Machine-learning estimates, not calculations

| formula | theory | remark | work of separation W_sep [J/m2] |
|---|---|---|---|
| P4/nmm ZrSiS(001) on Cmcm ZrSi(001) | ML-r2SCAN+rVV10 | - | 1.34 |
| R-3c Ti2O3(0001) on I4/mmm HfH2(101) | ML-r2SCAN+rVV10 | - | 1.63 |
| Pm-3m TbZn(111) on P3121 AlAsO4(0001) | ML-r2SCAN+rVV10 | this method failed a lab check: work of separation | 3.57 |
| P6/mmm NbB2(10-11) on Fm-3m Al(100) | ML-r2SCAN+rVV10 | - | 2.39 |
| tetragonal CuAlS2(101)/HfO2(011) [Pbca] junction | ML-r2SCAN+rVV10 | - | 1.83 |
| hexagonal ScB2(10-11)/cubic TiN(100) junction | ML-r2SCAN+rVV10 | - | 1.75 |
| rhombohedral NiS(02-21)/cubic CoAl(110) junction | ML-r2SCAN+rVV10 | - | 2.48 |
| B2 YAg(110)/tetragonal MoO2(100) junction | ML-r2SCAN+rVV10 | - | 2.77 |
| tetragonal AgInSe2(110)/tetragonal LaCuOSe(100) junction | ML-r2SCAN+rVV10 | - | 0.63 |
| Rh(111) on CaZrO3(001) (orthorhombic perovskite structure) | ML-r2SCAN+rVV10 | this method failed a lab check: a work of adhesion's change between two substrates | 1.58 |
| Im-3m Fe(110) on Pm-3m ScAl3(100) | ML-r2SCAN+rVV10 | - | 3.77 |
| Pm-3m PrCd(100) on Fd-3m YPt2(111) | ML-r2SCAN+rVV10 | - | 3.16 |